| Formula | Symmetry | Case | Functional | Remark | Result |
|---|---|---|---|---|---|
| Cd0.25Mg0.75Te/MgTe on CdTe(001) | - | - | ML-HSE06+SOC | this method failed a lab check | conduction band offset of MgTe with respect to Cd0.25Mg0.75Te 0.3 eV |
| InAsS4 | I-4 | temp. 300 K | ML-r²SCAN+rVV10 | - | isotopically pure lattice thermal conductivity 2.9 W/(m·K) |
| P21/m Zn3Mo2O9(001) on P21/m TiS3(001) | - | - | ML-r²SCAN+rVV10 with HSE06 band edges | - | valence band offset of Zn3Mo2O9 with respect to TiS3 -1.2 eV |
| a-Y2O3-In2O3 (46 mol% In2O3, balance Y2O3) | - | - | ML-DFT (r2SCAN) | a learned potential made the glass | static dielectric constant 17 |